A fitted model's guesses for possibly hypothetical materials (not calculations).

| Compound | Space group | System | Functional | Remark | Result |
|---|---|---|---|---|---|
| YAg3Ga | Cmcm | - | ML-r²SCAN | - | lowest plasmon 11 eV |
| Sr2Pd3Al4Si | P-4m2 | - | ML-r²SCAN | - | states at the Fermi level 0.49 per eV per atom |
| orthorhombic Cu₂Au₂Zn | Cmc2₁ | - | ML-r²SCAN | - | absorption of a small sphere in water (700 to 1350 nm) 1.9 μm²/μm³ |
| monoclinic Eu₄Ga₄Ni₂Bi | C2/m | - | ML-r²SCAN | - | width of hyperbolic range 0.00 eV |
| orthorhombic W₂Si | Pnma | - | ML-r²SCAN | - | Debye temperature of the mean phonon frequency 419 K |
| InGaTeO6 | P321 | - | ML-r²SCAN+rVV10 | - | predicted least direct gap slope with log volume -9.0 eV |
| monoclinic Eu(PO₃)₃ | P2₁/c | - | ML-r²SCAN+rVV10 shifted to the HSE06 gap | - | refractive index at 589 nm 1.6 |
| CaNi2Zn2 | I4/mmm | - | ML-r²SCAN | - | interband ε2 (5 eV) 3.6 |
| monoclinic Ba₈PdZr₄ | Cm | - | ML-r²SCAN | - | volume 44 Å³ per atom |
| trigonal Sr₃Mn₄O₁₂ | P-3m1 | - | ML-r²SCAN+U | - | transverse sound speed 4.0 km/s |
| tetragonal Zr₄NbCo | P4/mmm | - | ML-r²SCAN | - | permittivity at 633 nm (ε2) 22 |
| Ba(110) bonded to Pt₂Si(101) | - | - | ML-r²SCAN+rVV10 | this method failed a lab check | work of adhesion (at most twice the metal's surface energy) 0.8 J/m² |
| orthorhombic Ca₃Pd₄Ge₄ | Immm | - | ML-r²SCAN | - | vibrational free energy (1000 K) -438 meV/atom |
| orthorhombic La₆MgIn₅ | Cmmm | - | ML-r²SCAN | - | sunlight absorbed by an opaque piece 41 % |
| orthorhombic Ba₂CdSiS₄ | Pmn2₁ | at a temperature of 300 K | ML-r²SCAN | - | lattice thermal conductivity (c) 1.3 W/(m K) |
| Ti4V3Nb5 | Amm2 | - | ML-r²SCAN | - | spin polarisation at Fermi level 1 % |